Machine-learning estimates for known or invented materials (not calculations):

Crystal & Symmetry & Method & Remark & Result \\
\hline
K0.5Ag0.5Ta0.5Nb0.5O3/PbTi0.5Ge0.5O3 on Ba0.5Sr0.5TiO3(001) & - & an ML model of a dielectric-dependent hybrid+SOC & this method failed a lab check & hole barrier from the first layer into the second -0.70 eV \\
MgZn$_{3}$C$_{4}$O$_{12}$ & R32 & ML-r2SCAN meta-GGA & - & mean electron effective mass 0.95 m_e \\
F-43m GaP(110) on Fm-3m HfO2(110), fit 4 & - & ML-r2SCAN+rVV10 & this method failed a lab check & work of separation 1.08 J/m² \\
ZrLa$_{2}$Te$_{5}$ & Pnma & ML-r2SCAN meta-GGA & - & electronic permittivity by r2SCAN 12.8 \\